This document contains no calculations or measurements, only machine-learned estimates of what each named method would give. Some random noise has been added.

For a pair made of Al in an interstitial position and a substitutional Sc impurity at the Zr site in ordered Hf$_{0.5}$Zr$_{0.5}$O$_2$ (Pc, ordered alloy), we find the ML-HSE binding energy of the complex (energy released on pairing) for neutral pair from neutral constituents to be about 5.5 eV.
With the ML-HSE functional, the binding energy of the complex (neutral defects, energy released on pairing) for Nb on Al's site next to interstitial Sc in wurtzite AlN (P63mc) works out to -0.49 eV.
With ML-HSE, the binding energy (positive if they attract) (between neutral defects) for a sodium–phosphorus defect pair (Na<sub>i</sub>–P<sub>O</sub>) in anatase (titanium dioxide) is about 2.00 eV.
For a complex of cobalt at an interstitial site and vanadium incorporated on the silicon sublattice in sinoite (disilicon dinitride oxide), the ML-HSE binding energy Eb (positive = bound) for neutral defects is 2.4 eV.
